# Properties predicted by machine learning for materials that may not exist

Formula & Space group & Method & Remark & Result \\
\hline
Ru$_8$Ag$_8$O$_{27}$ & #160 & ML-r2SCAN & - & shear modulus μ 79 GPa \\
Ag$_3$YP$_2$S$_8$ (22-1) surface & #15 & ML-r2SCAN & - & surface energy per unit area 0.28 J/m2 \\
cubic Mo$_3$Ga(100) deposited on cubic CdTe(110) & - & ML-r²SCAN+rVV10 & this method failed a lab check & work per unit area to separate the interface into two free surfaces 1.78 J/m2 \\
TcYO$_4$ & #166 & ML-r²SCAN+U & - & heat of formation -2.57 eV per atom \\